A fitted model's guesses for known or invented materials (not simulated directly)

When the Pb(111)/TaN-terminated Ta2N(−12−11) interface is calculated with ML-r²SCAN+rVV10, the interfacial separation is 2.42 Å.